{"compound": "Ba₂SrAs₂", "space_group": "P3̄m1", "method": "ML-r²SCAN+rVV10", "mean lattice thermal conductivity with one isotope of each element at 300 K by the Boltzmann equation in r2SCAN [W/(m K)]": 1.1}
{"compound": "trirutile LiTaWO₆", "method": "ML-r²SCAN", "static dielectric constant": 69}